Rough figures, taken from calculations and perturbed at random.

What does approximate r²SCAN give for the vacancy–solute binding energy (positive values indicate attraction) of the Zn–vacancy pair moving on the Ru sublattice in hcp Ru (P63/mmc, #194)? about 0.40 eV.
Here the vacancy–solute binding energy (positive values indicate attraction) for the Al–vacancy pair moving on the Ru sublattice in hcp Ru (P63/mmc, #194) is given by approximate r²SCAN as about 0.2 eV.
According to approximate r²SCAN, the vacancy–solute binding energy (positive values indicate attraction) for Ge migration by the vacancy mechanism in Nb (Im-3m, bcc, on Nb's site, paired with a vacancy of Nb) equals 0.5 eV.
Turning to Zr migration by the vacancy mechanism in Ta (Im-3m, bcc, on Ta's site, paired with a vacancy of Ta), the approximate r²SCAN vacancy–solute binding energy (positive values indicate attraction) amounts to about 0.5 eV.
We consider Ta migration by the vacancy mechanism in Ir (Fm-3m, fcc, on Ir's site, paired with a vacancy of Ir), for which the approximate r²SCAN vacancy–solute binding energy (positive values indicate attraction) is about -0.10 eV.
Approximate r²SCAN predicts the vacancy–solute binding energy (positive values indicate attraction) for the W–vacancy pair moving on the Rh sublattice in fcc Rh (Fm-3m, #225) to be -0.1 eV.
The approximate r²SCAN functional places the vacancy–solute binding energy (positive values indicate attraction) for the vanadium–vacancy pair moving on the Ru sublattice in hcp Ru (P63/mmc, #194) at about 0.0 eV.
Approximate r²SCAN puts the vacancy–solute binding energy (positive values indicate attraction) for Ru migration by the vacancy mechanism in Au (Fm-3m, fcc, on Au's site, paired with a vacancy of Au) at 0.07 eV.
